α-terbium(III) sulfide, Ca replacing Tb, in the growth regime where the defect forms most readily by ML-r²SCAN with HSE06 band edges (remark: further charges may be stable) => E_form (EF at midgap) 0.6 eV
triclinic LaBe6Al12Cd2B3S32 [P1, No. 1], neutral B vacancy, B-rich regime by ML-r²SCAN => ΔEf 3.4 eV
amorphous K0.72Y0.28O0.78 by ML-r²SCAN with HSE06's shift (remark: a learned potential made the glass; this method failed a lab check) => estimated Tauc band gap 3.5 eV
In0.25Ga0.75Sb/InAs0.5P0.5 on In0.125Al0.875Sb(001) by ML-HSE06+SOC (remark: this method failed a lab check) => band offset CBM(InAs0.5P0.5) − CBM(In0.25Ga0.75Sb) -0.5 eV
amorphous Ga33Sb19Se48 by ML-r²SCAN+rVV10 (remark: a learned potential made the glass) => tensile modulus 37 GPa
monoclinic InZrF5 [P21/c, No. 14] by ML-r²SCAN => effective mass of electrons 2.4 m_0
Zr3Nb/a-SiO2 interface by ML-r²SCAN (remark: a learned potential made the glass) => work per unit area to separate the interface without relaxation 3.1 J/m²
NiSi2(110) contact to 1L BiOI by ML-r²SCAN+rVV10 with HSE06 band edges (remark: this method failed a lab check) => n-type Schottky barrier -0.2 eV
Pt3Sn(111)–Si2N2O(110) (sinoite type) interface by ML-r²SCAN+rVV10 with HSE06 band edges => n-type Schottky barrier 4.7 eV
orthorhombic MgGa3GeN5 [C2221, No. 20], (112)-oriented surface by ML-r²SCAN => VBM depth below vacuum 5.5 eV
P2Se3 [C2/m], (20-1) surface, from the bulk band edges by ML-r²SCAN+rVV10 => VBM depth below vacuum 5.1 eV
tetragonal barium molybdate [I41/a, No. 88], La replacing Ba, in the growth regime where the defect forms most readily by ML-r²SCAN with HSE06 band edges (remark: further charges may be stable) => E_form (EF at midgap) -1.3 eV
monoclinic Co3In2 [P21/m, No. 11] by ML-r²SCAN => ΔEf 0.1 eV atom⁻¹
monoclinic Y2SSe2 [P2, No. 3], (111)-oriented surface, from the bulk band edges by ML-HSE06 => VBM depth below vacuum 5.9 eV
In0.5625Al0.4375As/In0.375Al0.625As on InP(001) by ML-HSE06+SOC (remark: this method failed a lab check) => band offset CBM(In0.375Al0.625As) − CBM(In0.5625Al0.4375As) 0.3 eV
orthorhombic CoTaTe5 [Cmcm, No. 63], (010)-oriented surface by ML-r²SCAN+rVV10 => work function 4.9 eV